These calculated values have been blurred a little, so none is exact

| Compound | System | Functional | 0/-2 level, VBM-referenced [eV] |
|---|---|---|---|
| monoclinic HfO2 | complex of the Lu-on-Hf substitution and a single Sc atom replacing Hf at nearest-neighbour separation | approximate HSE06 | 1.38 |